# Approximate values from a learned model for possibly hypothetical materials (not simulated directly)

formula	symmetry	theory	resistivity ρ at 300 K [μΩ cm]
Ni₂RhSc	R-3m, rhombohedral	ML-r2SCAN meta-GGA	28.7
Ba3ZrNb2O9	P-3m1	ML-DFT (PBEsol)	18.6
BaTi₄	Cmcm, orthorhombic	ML-r2SCAN meta-GGA	122
Pr6Mg3Si2Ge4	P4/mbm	ML-r2SCAN meta-GGA	91
IrNbZr₂	P4/mmm, tetragonal	ML-r2SCAN meta-GGA	23.5
LuPd2P2	I4/mmm	ML-r2SCAN meta-GGA	23.6
B₄BeCo₂Ni₂Si	P2/c, monoclinic	ML-r2SCAN meta-GGA	31.9
Ga₃Te₄	P6₃/m, hexagonal	ML-r2SCAN meta-GGA	82
Ga₂LuSi	Cmcm, orthorhombic	ML-r2SCAN meta-GGA	18.8
C₃Ta	I4/mmm, tetragonal	ML-PBEsol with spin–orbit coupling	16.0
PtSe₂Ti₆	P-62m, hexagonal	ML-PBEsol with spin–orbit coupling	67
IrRhV₆	Pm-3, cubic	ML-r2SCAN meta-GGA	26.9